{"compound": "tetragonal Sn", "space_group": "I4₁/amd", "system": "single nickel impurity atom", "method": "ML-r2SCAN", "ΔH_sol (elemental solute reference) [eV]": 0.56}
{"compound": "Si₀.₀₆₂₅Ge₀.₉₃₇₅/Cd₀.₁₈₇₅Mg₀.₈₁₂₅S₀.₁₂₅Se₀.₈₇₅ heterostructure, pseudomorphic on Si(001)", "method": "ML-HSE06+SOC", "remark": "this method failed a lab check", "conduction-band offset (Cd₀.₁₈₇₅Mg₀.₈₁₂₅S₀.₁₂₅Se₀.₈₇₅ minus Si₀.₀₆₂₅Ge₀.₉₃₇₅) [eV]": -0.05}
{"compound": "VSi4Ni12Mo", "space_group": "C2/m", "method": "ML-PBEsol", "bulk resistivity at room temperature [μΩ-cm]": 56}
{"compound": "amorphous 38.9Lu₂O₃-34.7ZrO₂-26.4HfO₂ (mol%)", "method": "ML-r2SCAN+rVV10", "remark": "a learned potential made the glass", "formation energy E_f [eV per atom]": -3.75}